# Approximate values from a learned model for possibly hypothetical materials (not first-principles results)

According to ML-r2SCAN, the dilute limit of S doping in W (tungsten) [Im-3m, no. 229] has a solution enthalpy referenced to the pure solute element of 2.77 eV.
At the ML-r2SCAN level, the dilute limit of Ta doping in α-chromium shows a solution enthalpy referenced to the pure solute element of 0.64 eV.
At the ML-r2SCAN level, the dilute limit of P doping in Ag (silver) [Fm-3m, no. 225] shows a solution enthalpy referenced to the pure solute element of 0.77 eV.
According to ML-r2SCAN, a dilute Ti solute in Nb [Im-3m] has a solution enthalpy referenced to the pure solute element of 0.20 eV.